Estimates, from a fitted model

For each compound: ML-estimated band gap [eV]; ML-estimated volume per atom [Å³]; ML-estimated T_m [K]
EuP0.2Zr0.8S3: 1.55, 22.6, 1600
Mn2CoWO6: 2.25, 11.21, 1600
Zn3In2Se6: 2.02, 25.4, 1300
InCl3: 5.10, 26.5, 680
NaEuI4O12: 2.98, 15.35, 820
Li2SrGe: 0.83, 22.5, 1200
Tl6SeBr4: 1.94, 33.2, 690
Cs2.3Rb0.7Bi: 0.51, 48.5, 800